Crystal & Space group & Case & Method & Remark & Result \\
\hline
vanadium disulfide/single-layer phosphorene contact & - & - & ML-r²SCAN+rVV10 & - & unrelaxed work of separation W$_{sep}$ 0.33 J/m² \\
CuIrSc & #63 & - & ML-r2SCAN & - & r2SCAN plasma frequency 4.43 eV \\
P-3m1 Sb2Te(0001) on P21/m V2Te5(001) & - & - & ML-r²SCAN+rVV10 with HSE06 band edges & this method failed a lab check & barrier height Φ$_{Bn}$ 0.25 eV \\
Fe$_{3}$NiGe$_{4}$Sb$_{8}$Pd$_{2}$ & #139 & - & ML-r²SCAN+rVV10 & - & bulk elastic modulus 96 GPa \\
amorphous Co56Ta16Nb28 & - & - & ML-r2SCAN & a learned potential made the glass & ρ 10.57 g/cm^3 \\
InZn$_{2}$La$_{6}$ & #71 & - & ML-r2SCAN & - & free-carrier plasma frequency 1.67 eV \\
junction between β-Al$_{1.25}$In$_{0.25}$Ga$_{0.5}$O$_{3}$ and β-In$_{0.25}$Ga$_{1.75}$O$_{3}$, pseudomorphic on β-AlGaO$_{3}$(001) & - & - & an ML model of a dielectric-dependent hybrid + spin-orbit coupling & this method failed a lab check & barrier height for electrons going from β-Al$_{1.25}$In$_{0.25}$Ga$_{0.5}$O$_{3}$ to β-In$_{0.25}$Ga$_{1.75}$O$_{3}$ -0.87 eV \\
cubic pyrochlore Nb$_{2}$Ca$_{2}$O$_{7}$ & - & calcium vacancy migration, ion charge: 2, path: the easiest & ML-r²SCAN on a learned potential's paths & - & migration barrier 1.88 eV \\
Mg$_{2}$TiB$_{3}$Pd$_{6}$Rh$_{21}$ & #115 & - & ML-r2SCAN & - & bulk elastic modulus 231 GPa \\
IrCo$_{3}$Sc$_{2}$ & #166 & - & ML-r2SCAN & - & free-carrier plasma frequency 3.49 eV \\
C$_{6}$H$_{20}$MoMg$_{2}$O$_{12}$ & #173 & - & ML-HSE06 & - & predicted electronic band gap 5.04 eV \\
tin(100)/single-layer tin selenide contact & - & - & ML-r²SCAN+rVV10 & - & unrelaxed work of separation W$_{sep}$ 0.55 J/m² \\
Al$_{21}$Li$_{8}$Sr$_{8}$B$_{3}$N$_{32}$ & #2 & - & ML-r2SCAN & - & ε$_{elec}$ from r2SCAN 4.43 \\
LiFe2I6 & C2/c & (11-1) surface & ML-r2SCAN & - & γ$_{surf}$ 0.07 J/m² \\
junction between Al$_{0.5}$Ga$_{0.5}$P and Al$_{0.875}$Ga$_{0.125}$As$_{0.4375}$P$_{0.5625}$, pseudomorphic on GaAs(110) & - & - & ML-HSE06 + spin-orbit coupling & this method failed a lab check & barrier height for holes going from Al$_{0.5}$Ga$_{0.5}$P to Al$_{0.875}$Ga$_{0.125}$As$_{0.4375}$P$_{0.5625}$ 0.06 eV \\
gadolinium indate (11-20)/silicon carbide (110) (F-43m) interface & - & - & ML-r²SCAN+rVV10 with HSE06 band edges & 4f levels left out & barrier height for holes going from GdInO$_{3}$ to SiC -1.80 eV \\